Values estimated by a neural network for materials that may not exist (not calculations):

Q: What does ML-r2SCAN+U+rVV10 on a learned potential's paths give for Br vacancy migration in Cs2NaCoBr6 (space group Immm, No. 71) (ion charge: -1, path: the easiest)?
A: The activation barrier for hopping is 0.66 eV.

Task: estimate the ML-r2SCAN+rVV10 on a learned potential's paths result for Cd migration by the interstitial mechanism in MgCd5As4 (space group Ibca) (charge: 3, path: the easiest).
Answer: activation barrier for hopping 0.37 eV

Task: estimate the ML-r2SCAN on a learned potential's paths result for S vacancy migration in Sc4SiSe2S (space group P2/m, No. 10) (path: the easiest).
Answer: activation barrier for hopping 3.12 eV

Task: estimate the ML-HSE06 on a learned potential's paths result for Y migration by the vacancy mechanism in YCrWO6 (space group P-31c) (charge: 3, path: the easiest).
Answer: activation barrier for hopping 3.22 eV

Task: estimate the ML-r2SCAN+rVV10 on a learned potential's paths result for Cr diffusing interstitially in Cd3NiCr8S16 (space group Cmc2_1, No. 36) (ion charge: 2, path: the easiest).
Answer: activation barrier for hopping 1.14 eV

Task: estimate the ML-r2SCAN on a learned potential's paths result for N diffusing interstitially in MgTi2N (space group P-3m1, No. 164) (path: the easiest).
Answer: activation barrier for hopping 1.65 eV

Task: estimate the ML-HSE06 on a learned potential's paths result for S diffusing interstitially in LiCuMgSiS4 (space group I-4, No. 82) (path: the easiest).
Answer: activation barrier for hopping 0.54 eV

Q: What does ML-r2SCAN on a learned potential's paths give for Ag migration by the vacancy mechanism in Ca6Ag16N (space group Im-3m) (path: the easiest)?
A: The activation barrier for hopping is 0.40 eV.